Machine-learning estimates, not calculations

ML-r2SCAN+rVV10 gives tetragonal Mo₃B₂(100)/rock-salt NaH(100) (remark: this method failed a lab check: work of separation) a work of separation (WoS) of 1.44 J/m².

ML-r2SCAN+rVV10 predicts that fcc Cu(100)/cubic CsBr(110) (remark: this method failed a lab check: work of separation) has a work of separation (WoS) of 0.46 J/m².

ML-r2SCAN+rVV10 predicts that cubic TmMg(110)/C15 PrMg₂(110) has a work of separation (WoS) of 1.87 J/m².

ML-r2SCAN+rVV10 predicts that P63/mmc CuS(0001) on Pm-3m NdB6(111) has a work of separation (WoS) of 1.34 J/m².

ML-r2SCAN+rVV10 gives hexagonal NbN(101̄0)/β-W(110) a work of separation (WoS) of 3.98 J/m².

ML-r2SCAN+rVV10 predicts that hexagonal Sr(101̄1)/hexagonal TiB₂(0001) has a work of separation (WoS) of 2.77 J/m².

ML-r2SCAN+rVV10 predicts that cubic V₃Si(100)/cubic CoAl(110) has a work of separation (WoS) of 4.1 J/m².

ML-r2SCAN+rVV10 predicts that rhombohedral GeSb₂Te₄(0001)/scheelite-type CaZnF₄(001) has a work of separation (WoS) of 0.26 J/m².

ML-r2SCAN+rVV10 predicts that tetragonal WB(001)/cubic antiperovskite Ca₃PN(100) (remark: this method failed a lab check: work of separation) has a work of separation (WoS) of 1.88 J/m².

ML-r2SCAN+rVV10 predicts that C2/c BiO2(100) on Pnnm FeP2(010) has a work of separation (WoS) of 3.1 J/m².

ML-r2SCAN+rVV10 predicts that fluorite-type PtIn₂(111)/rhombohedral Bi₂GeTe₄(0001) (remark: this method failed a lab check: work of separation) has a work of separation (WoS) of 0.59 J/m².

ML-r2SCAN+rVV10 predicts that Pm-3m FeRh(100) on P42/mnm MgF2(100) (remark: this method failed a lab check: work of separation) has a work of separation (WoS) of 0.79 J/m².

ML-r2SCAN+rVV10 predicts that Pm-3m SrZrO3(100) on P-4m2 InGaAs2(001) [zincblende (100)] has a work of separation (WoS) of 1.37 J/m².

ML-r2SCAN+rVV10 gives tetragonal Ta₂B(001)/monoclinic Ni₃Sn₄(001) a work of separation (WoS) of 3.73 J/m².

ML-r2SCAN+rVV10 predicts that cubic Nb₃Ge(111)/cubic Fe(110) has a work of separation (WoS) of 3.83 J/m².

ML-r2SCAN+rVV10 gives the RuAl(110)/B-terminated Mo₂B(001) interface (remark: this method has passed no lab check, and failed one on pairs that react) an interfacial cleavage energy of 4.48 J/m².

ML-r2SCAN+rVV10 gives hexagonal BaAgSb(0001)/palmierite-type Ba₃V₂O₈(0001) a work of separation (WoS) of 0.74 J/m².

ML-r2SCAN+rVV10 gives cubic ZrMo₂(100)/cubic ThN(111) a work of separation (WoS) of 3.24 J/m².

ML-r2SCAN+rVV10 predicts that hexagonal Cd(0001)/pyrochlore Bi₂Ru₂O₇(110) has a work of separation (WoS) of 1.14 J/m².

ML-r2SCAN+rVV10 gives hexagonal Ti₂GaC(0001)/cubic TiIr₃(111) a work of separation (WoS) of 5.69 J/m².

ML-r2SCAN+rVV10 predicts that fcc Ni(100)/trigonal CaO₂H₂(0001) (remark: this method failed a lab check: work of separation) has a work of separation (WoS) of 0.44 J/m².

ML-r2SCAN+rVV10 predicts that orthorhombic Ag₃Sn(001)/L12 NbIr₃(100) has a work of separation (WoS) of 3.42 J/m².

ML-r2SCAN+rVV10 gives fcc Cu(111)/orthorhombic ZnSiN₂(100) (remark: this method failed a lab check: work of separation) a work of separation (WoS) of 2 J/m².

ML-r2SCAN+rVV10 predicts that tetragonal CoSn₂(101)/hexagonal WC(101̄0) has a work of separation (WoS) of 2.42 J/m².